Surrogate-model predictions

* wurtzite zinc oxide in P6₃mc, #186, indium-copper pair (In_Zn–Cuᵢ): ML-estimated hybrid DFT (HSE06) pair binding energy (positive = bound) for Fermi energy at mid-gap -0.49 eV
* alpha-quartz germanium dioxide in P3₁21, #152, hafnium-lanthanum pair (HfGe–LaGe): ML-predicted hybrid DFT (HSE06) pair binding energy (positive = bound) for Hf_Ge× + La_Ge× -> (Hf_Ge-La_Ge)× 0.48 eV